Estimated by a model fitted to DFT

formula  method  work of separation W_sep [J/m^2]
Pnma IrSi(010) on Cmcm NiB(010)  ML-estimated r2SCAN+rVV10  3.02